NbPd4Au [C2/m] was studied in ML-DFT (r2SCAN), where its luminous transmittance of a 10 nm thick film equals 13.6 %.

Within ML-DFT (r2SCAN), Hf5Mo4Mn [P4/mmm] is found to have a luminous transmittance of a 10 nm thick film of 34.7 %.